Machine-learning estimates, not calculations

monoclinic hafnium dioxide in #14, barium–potassium complex (Ba_Hf–K_i) by ML-predicted HSE06 (remark: shallow levels aren't counted) => E(+/-) - E_VBM 1.39 eV
wurtzite gallium mononitride, hafnium–selenium complex (HfGa–SeN) by surrogate HSE06 => E_bind for E_F = E_v + E_g/2 (isolated defects minus complex) -0.72 eV
3C-carborundum, sulfur–tellurium complex (SC–TeC) by estimated HSE06 => E_bind for S_C^2+ + Te_C^2+ + 2 e⁻ → (S_C–Te_C)^2+ (isolated defects minus complex) -0.97 eV
ordered Hf0.5Zr0.5O2 in #7, phosphorus–carbon complex (P_Hf–C_i), an ordered alloy by estimated HSE06 => E_bind for P_Hf^0 + C_i^2- → (P_Hf–C_i)^2- (isolated defects minus complex) 2.02 eV
aluminium oxide in #12, Fe_i migration, θ-phase, neutral charge state by ML-HSE06 => migration barrier 0.14 eV
monoclinic ZrO2 in P21/c, K on Zr's site next to W on Zr's site by surrogate HSE06 => E_bind for K_Zr^3- + W_Zr^+ → (K_Zr–W_Zr)^2- (isolated defects minus complex) 0.94 eV